ML estimates for real and hypothetical materials (not first-principles results).

W(110)/TaN-ended Ta<sub>2</sub>N(11−21) | ML-r2SCAN+rVV10 (remark: this method failed a lab check) | equilibrium contact angle: 75 deg
PtSiO<sub>4</sub> [P-3, trigonal] | ML-r2SCAN with spin–orbit coupling | magnitude of the valence-band spin splitting: 0.0 meV
Er<sub>3</sub>Mg<sub>3</sub>V<sub>11</sub>Cr<sub>4</sub>Ga<sub>18</sub> [Cccm, orthorhombic] | ML-r2SCAN meta-GGA | VLT (10 nm film): 21 %
C15H12ClN3O4 [Cc] | ML-DD-r2SCANH | E<sub>g</sub>^dir − E<sub>g</sub> (DD-r2SCANH): 0.03 eV
Pd2PtAs [Pnma] | ML-r2SCAN meta-GGA | modulus of elasticity: 82 GPa
HfTi9Zn2 [P4/mmm] | ML-r2SCAN meta-GGA | cohesive energy with SOC: 4.3 eV/atom
NbNi5Pd6 [P2/m] | ML-r2SCAN meta-GGA | cell volume per atom: 13 Å3/atom
SrMo<sub>2</sub>Si<sub>2</sub>C [P4/mmm, tetragonal] | ML-r2SCAN meta-GGA | volumetric mass density: 5.8 g cm⁻³
HfZr<sub>3</sub>ZnNiGeC [Amm2, orthorhombic] | ML-r2SCAN meta-GGA | spectral width of the hyperbolic regime: 0.00 eV
CaP6N12H4 [Cmce] | ML-r2SCAN meta-GGA | constant-volume specific heat (Cv, 298 K): 0.75 J/(g K)
ZnSb<sub>2</sub>F<sub>12</sub> [P-1, triclinic], evaluated at temperature T = 300 K | ML-r2SCAN+rVV10 | Γ<sub>4ph</sub> as a percentage of Γ<sub>total</sub> for heat-carrying phonons: 17
Ca<sub>3</sub>La<sub>3</sub>AlFe<sub>2</sub>O<sub>12</sub> [C222<sub>1</sub>, orthorhombic] | ML-r2SCAN meta-GGA | energy of the next same-spin conduction band above the lowest conduction band: 0.0 eV
Cd(0001)/baddeleyite-structured HfO<sub>2</sub>(−111) | ML-r2SCAN+rVV10 (remark: this method failed a lab check) | work of adhesion W<sub>ad</sub> (at most 2γ_metal): 0.6 J/m²
MgSn(ScO<sub>3</sub>)<sub>2</sub>(0001) slab [R-3, rhombohedral] | ML-r2SCAN meta-GGA | mean tensile surface stress (τ<sub>11</sub> + τ<sub>22</sub>)/2: -2.6 N/m
YAgHfS<sub>4</sub> [Imma, orthorhombic] | ML-r2SCAN meta-GGA | electron polaron stabilization energy: 39 meV
MgCuIn<sub>2</sub>(010) slab [Cmcm, orthorhombic] | ML-r2SCAN meta-GGA | mean tensile surface stress (τ<sub>11</sub> + τ<sub>22</sub>)/2: 1.0 N/m
LaCuMo3 [Cm] | ML-r2SCAN+U | cell volume per atom: 19 Å3/atom
TiP<sub>2</sub> [C2/m, monoclinic] | ML-r2SCAN meta-GGA | atomization energy per atom: 4.7 eV/atom
Li<sub>4</sub>Al<sub>3</sub>Si<sub>3</sub>O<sub>12</sub>(NO<sub>2</sub>) [P-4, tetragonal] | ML-r2SCAN meta-GGA | atomization energy per atom: 5.7 eV/atom
MnNiY6 [P4/mmm] | ML-r2SCAN meta-GGA | θ<sub>Debye</sub>: 245 K
CsKLi<sub>4</sub>Sb<sub>2</sub> [Pmm2, orthorhombic] | ML-r2SCAN+rVV10 shifted to the HSE06 gap | direct absorption coefficient at 589 nm: 3 per μm
CuCd<sub>2</sub>YS<sub>4</sub> [I-4, tetragonal], neutral yttrium vacancy (V<sub>Y</sub>), in the yttrium-rich limit | ML-r2SCAN meta-GGA | formation energy without structural relaxation: 8 eV
Li<sub>5</sub>Si<sub>2</sub> [R-3m, rhombohedral] | ML-r2SCAN+rVV10 | modulus of elasticity: 79 GPa
KCuBr<sub>3</sub> [P2<sub>1</sub>/c, monoclinic] | ML-r2SCAN meta-GGA | elastic anisotropy (universal index): 0.9